Estimated by a model fitted to DFT

| Formula | Space group | System | Method | Remark | Result |
|---|---|---|---|---|---|
| anatase TiO2 | - | O vacancy neighboring a C interstitial defect | ML-HSE | - | binding energy Eb (energy released on pairing) for V_O^{+2} + C_i^{+2} → (V_O-C_i)^{+4} 0.33 eV |
| Si | - | substitutional Ag dopant neighboring a substitutional Te dopant | estimated HSE | - | binding energy Eb (energy released on pairing) for Ag_Si^{-1} + Te_Si^{+1} → (Ag_Si-Te_Si)^{0} 2.06 eV |
| zinc-blende GaAs | F-43m | C on Ga's site next to Si on Ga's site | ML-estimated HSE | - | binding energy Eb (energy released on pairing) for C_Ga^{+1} + Si_Ga^{+1} → (C_Ga-Si_Ga)^{+2} -0.2 eV |
| monoclinic ZrO2 | P21/c | Al on Zr's site next to P on O's site | surrogate HSE | - | binding energy Eb (energy released on pairing) for Al_Zr^{-1} + P_O^{-1} → (Al_Zr-P_O)^{-2} 0.56 eV |
| La2O3 | P-3m1 | I migration by the interstitial mechanism, hexagonal, charge +1 | ML-r²SCAN | - | migration barrier 0.93 eV |
| h-BN | - | Re incorporated on the B sublattice neighboring W incorporated on the B sublattice | ML-HSE | shallow levels aren't counted | (+4/+3) CTL above the VBM 0.65 eV |
| 4H-SiC | P63mc | Au on C's site next to a vacancy of Si | ML-HSE | shallow levels aren't counted | (+1/0) CTL above the VBM 0.97 eV |
| diamond-cubic C | Fd-3m, cubic | W diffusing interstitially, 1+ charge state | ML-estimated HSE | - | migration barrier 3.28 eV |
| beta-Ga2O3 | C2/m | interstitial Cl next to interstitial Ni | estimated HSE | - | binding energy Eb (energy released on pairing) for Cl_i^{-1} + Ni_i^{0} → (Cl_i-Ni_i)^{-1} 0.52 eV |
| zinc-blende ZnS | F-43m, cubic | vacancy-assisted diffusion of substitutional As on S sites, neutral charge state | ML-estimated r²SCAN | - | migration barrier 2.15 eV |
| Sc2O3 | Ia-3 | As migration by the vacancy mechanism, bixbyite, on O's site, paired with a vacancy of O, charge +1 | surrogate r²SCAN | - | migration barrier 2.18 eV |
| MgO | - | F incorporated on the O sublattice neighboring Se incorporated on the O sublattice | ML-predicted HSE | - | binding energy Eb (energy released on pairing) for F_O^{+1} + Se_O^{+1} → (F_O-Se_O)^{+2} -0.18 eV |
| GaP | - | Cd incorporated on the Ga sublattice neighboring Sn incorporated on the Ga sublattice | ML-HSE | - | binding energy Eb (energy released on pairing) for EF at the VBM 0.34 eV |
| zircon-type HfSiO4 | I4_1/amd, tetragonal | Ge diffusing interstitially, 2+ charge state | surrogate HSE | - | migration barrier 0.66 eV |
| corundum Al2O3 | R-3c, rhombohedral | Ni diffusing interstitially, 3+ charge state | estimated r²SCAN | - | migration barrier 3.31 eV |
| wurtzite GaN | P63mc | Se on N's site next to interstitial Ga | surrogate HSE | - | binding energy Eb (energy released on pairing) for Se_N^{+1} + Ga_i^{+1} + e⁻ → (Se_N-Ga_i)^{+1} -0.18 eV |